Mg2CrF6 in P42/mnm; ML-HSE06; high-frequency dielectric constant ε∞: 2.04
RbLi4NbO5 in P2/m; ML-r²SCAN; effective mass of a hole (m*h): 2.89 m₀